Wherever a method is named below, the value is a machine-learned estimate of what it would give, not a calculation or measurement. Some random noise has been added.

Using ML-estimated HSE06, we find that the interstitial-to-cluster binding energy for Ni at an interstitial site added to the vacancy-dopant cluster B2V in Ge (remark: all defects neutral) is 3.4 eV.
In the ML-estimated HSE06 description of the H_As substitutional defect and O on the As sublattice in adjacent positions in the InGaAs2 lattice, the association energy (energy released on pairing, with all species neutral) is 0.9 eV.
Turning to S substituting for Si at the junction of amorphous Ca0.8Ge0.2O1.2 and SiGe(001) (remark: an idealized interface; a learned potential made the glass), the ML-estimated r2SCAN segregation energy per dopant atom amounts to -1.8 eV.
The binding energy (separated minus paired, all defects neutral) obtained with ML-estimated HSE06 for N on the O sublattice and one Sc atom in an interstitial position side by side in monoclinic ZrO2 is about 4.00 eV.
Based on ML-estimated r2SCAN, the film-substrate work of separation (including relaxation, with the impurity remaining on the surface where it is more stable) for Sn(100) in contact with TiSi2(010) (C54 structure) across an interface containing 4.9 atoms/nm² of N (remark: not checked against measurements) is estimated at 0.6 J/m2.
The relaxed separation work (lower of the values for leaving the impurity on the film or on the substrate) for TiN(001) on α-MoB-type MoB(112) with Mn at a coverage of 1/4 ML between them (remark: this method has passed no lab check, and failed one on pairs that react), according to ML-estimated r2SCAN+rVV10, is 3.2 J/m2.
System: Ge containing Be on the Ge sublattice and the Mg-on-Ge substitution as nearest neighbours (remark: all defects neutral); functional: ML-estimated HSE06; pair binding energy: 1.07 eV.
The neutral binding energy (referenced to the two isolated neutral defects, positive if pairing is favoured) obtained with ML-estimated HSE06 for Na at a site normally held by B in the first coordination shell of the Hf-on-B substitution in cubic BN is 3.9 eV.
Density functional theory with ML-estimated HSE06 puts the neutral-interstitial binding energy for the defect in Si (Fd-3m) made by adding one Nb atom in an interstitial position to a cluster of four Al substituted next to a vacancy at 1.57 eV.
Density functional theory with ML-estimated r2SCAN puts the best-site segregation energy (interface minus semiconductor interior) for amorphous HfO2 on Si3Ge(001) with interstitial Na at the interface (remark: an idealized interface; a learned potential made the glass) at about -3.37 eV.
Method: ML-estimated r2SCAN; property: relaxed separation energy per unit area; structure: the Au(001)/Al-ended Nb2AlC(0001) (211 MAX structure) interface with a sheet density of 7.0e14 Ti atoms per cm² (remark: not checked against measurements); value: about 2.4 J/m2.
The ML-estimated r2SCAN work of separation (relaxed, with the impurity staying on whichever surface gives the lower energy) for the Sn(100)-on-LiF(001) (rock salt structure) interface carrying a sheet density of 7.0e14 Cl atoms per cm² (remark: not checked against measurements) is about 0.0 J/m2.
Note on In0.5Ga0.5As, with In and Ga in alternate (001) planes (the real alloy is mostly random) with a single Cr interstitial sitting right next to Sb on the In sublattice: binding energy (separated minus paired, all defects neutral) with ML-estimated HSE06 is 0.3 eV.
Going by ML-estimated HSE06, the pair dissociation energy (energy needed to split the neutral pair into isolated neutral defects) for a complex of Au occupying one Si site and a single B interstitial at nearest-neighbour separation in silicon should be about 1.7 eV.
For HfO2(101) (tetragonal zirconia structure) covered first with H at a coverage of 0.11 ML and then with Mo(110) (remark: not checked against measurements), the relaxed work of separation (cost per unit area of detaching the film, with the impurity on the more favourable face) at the ML-estimated r2SCAN level of theory is about 1.3 J/m2.
[ML-estimated HSE06] The interstitial trapping energy for Ge (Fd-3m) containing an extra Cl atom between lattice sites attached to a cluster of four Zn substituted next to a vacancy (remark: all defects neutral) is about 5.1 eV.
